Estimates for ideal, clean interfaces

film of cubic Au(111) on monoclinic SrBiO3(011) / ML-predicted r²SCAN+rVV10 (remark: this method failed a lab check: work of separation) / work of separation 0.86 J/m²
Pb(111)/CaMoO4(001) (scheelite type) interface / ML-predicted r²SCAN+rVV10 (remark: this method failed a lab check: a work of adhesion's change between two substrates) / work of separation 0.34 J/m²